Estimates, from a fitted model

# ML-estimated bandgap [electron-volts]; ML-estimated energy of formation [eV atom⁻¹]; ML-estimated highest phonon frequency ω_max [cm⁻¹]; ML-estimated average volume per atom [Å³/atom]
Sn₀.₉₉Al₀.₀₁₈₈Cs₀.₀₀₁₂Ga₀.₀₂Te: 0.28 -0.30 75.5 31.9
ZnHg3(SF2)2: 2.6 -1.39 495 17.79
Sr₀.₄Ca₀.₆O: 6.3 -3.22 415 15.10
TlO: 1.4 -0.78 445 17.60
Gd₂ScCuS₄: 1.5 -1.94 330 20.0
CsSnCuSe3: 1.2 -0.72 248 30.2
HgHI₀.₀₅Br₀.₉₅O₄: 3.8 -0.35 1663 14.32
Mn₀.₅Fe₀.₅C₄: 1.5 0.23 1364 9.45